Approximate values: calculated results with some random noise added.

The short answer is that the approximate HSE06 hybrid DFT (+/0) CTL above the VBM for a pair made of Hf-site Zr and Hf-site La in ferroelectric orthorhombic HfO2 (remark: the host may rearrange around La_Hf–Zr_Hf(+1)) is about 0.54 eV.
In the case of InGaAs2 (110) covered by LaGa2 (remark: this method failed its lab check), the Schottky barrier to the conduction band from approximate r²SCAN with HSE06 band edges is about -0.37 eV.
The approximate HSE06 hybrid DFT functional places the interfacial segregation energy relative to bulk InP for O in place of As or P at the interface of In0.5Ga0.5As on InP(001) (1.43×10¹⁴ per cm²) at 0.0 eV.
Within the approximate r²SCAN+rVV10 with HSE06 band edges approximation, the valence band offset of AlF3 with respect to CdS for R-3c AlF3 (01-12) on a P6_3mc CdS (11-20) substrate takes the value about -4.6 eV.
The predicted interfacial segregation energy relative to bulk GaN for interfacial B occupying Al or Ga lattice sites in the Al0.25Ga0.75N/GaN(0001) heterostructure (0.71×10¹⁴ per cm²), using approximate r2SCAN meta-GGA, is 0.1 eV.
Note that the approximate r²SCAN+rVV10 with HSE06 band edges valence band offset of Si3Ge with respect to InPO4 for P-4m2 Si3Ge (110) [diamond structure (100)] on a Cmcm InPO4 (011) substrate is 3.15 eV.
Checked the approximate r2SCAN meta-GGA energy barrier for three-dimensional migration for diffusion of interstitial Ru in zinc-blende BN (q=+2) and got about 3.71 eV.
At the approximate r²SCAN+rVV10 with HSE06 band edges level, the valence band offset of Ca4Bi2O with respect to Si for I4/mmm Ca4Bi2O (001) on a Fd-3m Si (111) substrate is 0.37 eV.
